Sc$_{2}$Yb (P6$_{3}$/mmc) | ML-DFT-r2SCAN | estimated electronic band gap: 0.0 eV
Ca$_{2}$Si$_{2}$Sb$_{3}$P (C2) | ML-r²SCANh | electronic dielectric constant: 10